Machine-learning estimates for possibly hypothetical materials.

SiYLaOx glass (Si:Y:La = 42:36:22); ML-r²SCAN (remark: a learned potential made the glass); predicted electronic gap counting tail states: 4.52 eV
Ge–Te–Se glass (42 at.% Ge, 27 at.% Te and 31 at.% Se); ML-HSE (remark: a learned potential made the glass); predicted bandgap energy with band tails omitted: 1.53 eV
SiAlTiOx glass (Si:Al:Ti = 67:27:6); ML-HSE (remark: a learned potential made the glass); predicted electronic gap counting tail states: 4.74 eV
Si-La-O-N glass (cation ratio Si:La = 53:47, N/(N+O) = 0.4); ML-r²SCAN (remark: a learned potential made the glass); predicted electronic gap counting tail states: 3.08 eV
amorphous Si17As15Ga8S50Se10; ML-HSE (remark: a learned potential made the glass); predicted bandgap energy with band tails omitted: 2.78 eV
amorphous Ge77Mg23 oxide; ML-r²SCAN (remark: a learned potential made the glass); predicted electronic gap counting tail states: 3.43 eV
AlNbScOx glass (Al:Nb:Sc = 39:36:25); ML-HSE (remark: a learned potential made the glass); predicted electronic gap counting tail states: 4.52 eV
Si–Se glass (12 at.% Si and 88 at.% Se); ML-HSE (remark: a learned potential made the glass); predicted bandgap energy with band tails omitted: 2.39 eV
Ga–Ge–Se–S glass (15 at.% Ga, 5 at.% Ge, 44 at.% Se and 36 at.% S); ML-r2SCAN+D3 (remark: a learned potential made the glass); predicted bandgap energy with band tails omitted: 1.46 eV
Ga–Ge–As–Te–Se glass (14 at.% Ga, 21 at.% Ge, 7 at.% As, 20 at.% Te and 38 at.% Se); ML-HSE (remark: a learned potential made the glass); predicted bandgap energy with band tails omitted: 1.77 eV
amorphous As46Sb4Se43S7; ML-r2SCAN+D3 (remark: a learned potential made the glass); predicted bandgap energy with band tails omitted: 1.62 eV
Ga–Sb–Te–S glass (15 at.% Ga, 36 at.% Sb, 12 at.% Te and 37 at.% S); ML-r2SCAN+D3 (remark: a learned potential made the glass); predicted bandgap energy with band tails omitted: 1.35 eV
Ge–As–Se glass (27 at.% Ge, 9 at.% As and 64 at.% Se); ML-r2SCAN+D3 (remark: a learned potential made the glass); predicted bandgap energy with band tails omitted: 1.69 eV
amorphous Si69La24Sr7 oxide; ML-HSE (remark: a learned potential made the glass); predicted electronic gap counting tail states: 5.75 eV
As–S glass (43 at.% As and 57 at.% S); ML-HSE (remark: a learned potential made the glass); predicted bandgap energy with band tails omitted: 2.63 eV
AlSiTaOx glass (Al:Si:Ta = 45:34:21); ML-HSE (remark: a learned potential made the glass); predicted electronic gap counting tail states: 5.02 eV